Machine-learning estimates, not calculations

When Br migration by the vacancy mechanism in GaAs (F-43m) (zinc-blende, on As's site, paired with a vacancy of As, charge +1) is calculated with estimated DFT-r2SCAN, the migration barrier is 2.64 eV.
We ran ML-DFT-r2SCAN on diffusion of phosphorus-site nitrogen via phosphorus vacancies in zincblende gallium monophosphide (1- charge state) and found that its migration barrier is 2.67 eV.
When diffusion of scandium-site niobium via scandium vacancies in bixbyite scandium sesquioxide (1- charge state) is calculated with ML-predicted DFT-r2SCAN, the migration barrier is 3.34 eV.
We ran ML-DFT-HSE06 on diffusion of oxygen-site chlorine via oxygen vacancies in rocksalt magnesium monoxide (1+ charge state) and found that its migration barrier is 4.67 eV.